Task: estimate the ML-r2SCAN+rVV10 result for the (1 1 0) surface plane of YGe$_2$AuS$_6$ (Ibam, #72) (from the bulk band edges).
Answer: valence band maximum below the vacuum level 6.18 eV

Q: What does ML-r2SCAN meta-GGA give for the (100) surface of Zn8PtTe7 (F-43m) (from the bulk band edges)?
A: The valence band maximum below the vacuum level is 4.83 eV.

Task: estimate the ML-HSE06 hybrid DFT result for the (113) surface of Na2MnSi2O6 (Pnnm) (from the bulk band edges).
Answer: valence band maximum below the vacuum level 5.61 eV

Task: estimate the ML-r2SCAN+rVV10 result for the (2 1 1) surface plane of Sn$_2$Rb$_2$S$_3$ (I2$_1$3, #199) (from the bulk band edges).
Answer: valence band maximum below the vacuum level 3.72 eV

Q: What does ML-r2SCAN meta-GGA give for the (10$\bar{1}$0) surface plane of AlP (P6$_3$mc, #186) (from the bulk band edges)?
A: The valence band maximum below the vacuum level is 5.87 eV.

Task: estimate the ML-r2SCAN meta-GGA result for the (0001) surface plane of Ta$_2$ZnSr$_3$O$_9$ (P$\bar{3}$m1, #164) (from the bulk band edges).
Answer: valence band maximum below the vacuum level 4.78 eV

Q: What does ML-r2SCAN meta-GGA give for the (011) surface of NaLa2HO3 (Immm) (from the bulk band edges)?
A: The valence band maximum below the vacuum level is 4.41 eV.

Task: estimate the ML-HSE06 hybrid DFT result for the (0001) surface of YCa3OsO6 (R-3c) (from the bulk band edges).
Answer: valence band maximum below the vacuum level 3.33 eV

Q: What does ML-r2SCAN meta-GGA give for the (11$\bar{2}$0) surface plane of RhAgF$_6$ (R$\bar{3}$, #148) (from the bulk band edges)?
A: The valence band maximum below the vacuum level is 7.90 eV.

Task: estimate the ML-r2SCAN meta-GGA result for the (0 1 1) surface plane of C$_{10}$H$_{10}$K$_2$O$_8$S$_2$ (P2$_1$/c, #14) (from the bulk band edges).
Answer: valence band maximum below the vacuum level 5.82 eV

Q: What does ML-HSE06 hybrid DFT give for the (01$\bar{1}$2) surface plane of KSb$_5$O$_{12}$ (R3m, #160) (from the bulk band edges)?
A: The valence band maximum below the vacuum level is 7.63 eV.

Task: estimate the ML-HSE06 hybrid DFT result for the (1 0 0) surface plane of SrLi$_2$GeSe$_4$ (I$\bar{4}$2m, #121) (from the bulk band edges).
Answer: valence band maximum below the vacuum level 6.58 eV